Machine-learning estimates, not calculations

compound  symmetry  system  theory  remark  result
SiC  F-43m  Ta migration by the vacancy mechanism, 3C, on Si's site, paired with a vacancy of Si, charge +1  ML-DFT-r2SCAN  -  migration barrier 5.75 eV
AlN  -  Ca atom occupying an Al lattice site neighboring a K atom occupying an Al lattice site  surrogate DFT-HSE06  -  binding energy (positive if they attract) (between neutral defects) 0.84 eV
c-BN  -  interstitial Cu neighboring interstitial H  ML-estimated DFT-HSE06  -  binding energy (positive if they attract) (Cu_i(+1) + H_i(-1) → Cu_i–H_i(0)) 2.16 eV
monoclinic HfO2  P2_1/c  interstitial W diffusion, neutral  ML-DFT-HSE06  -  migration barrier 2.83 eV
tetragonal rutile SnO2  -  C atom occupying an O lattice site neighboring interstitial Co  estimated DFT-HSE06  shallow levels aren't counted  transition level above valence band (+4/+3) 1.36 eV
Si3N4  P63/m  S migration by the vacancy mechanism, β-phase, on N's site, paired with a vacancy of N, charge 0  surrogate DFT-HSE06  -  migration barrier 5.18 eV
GaP  -  interstitial Zr diffusion, neutral  ML-estimated DFT-r2SCAN  -  migration barrier 1.63 eV
HfZrO4  Pc  Sb atom occupying a Zr lattice site neighboring a Sc atom occupying a Hf lattice site, an ordered alloy  ML-estimated DFT-HSE06  -  binding energy (positive if they attract) (Sb_Zr(-1) + Sc_Hf(-1) → Sb_Zr–Sc_Hf(-2)) -0.01 eV
β-Ga2O3  C2/m  Si atom occupying a Ga lattice site neighboring an Y atom occupying a Ga lattice site  estimated DFT-HSE06  -  binding energy (positive if they attract) (between neutral defects) 0.1 eV
AlAs  -  interstitial Si diffusion, +2 charge state  ML-estimated DFT-r2SCAN  -  migration barrier 1.11 eV
wurtzite GaN  P63mc  Mo on Ga's site next to interstitial Li  ML-estimated DFT-HSE06  -  binding energy (positive if they attract) (Fermi level at the valence band's top) -1.35 eV
InGaZnO4  P2/m  Al atom occupying a Ga lattice site neighboring a Fe atom occupying a Zn lattice site, an ordered alloy  ML-estimated DFT-HSE06  -  binding energy (positive if they attract) (Fermi level at mid-gap) 0.02 eV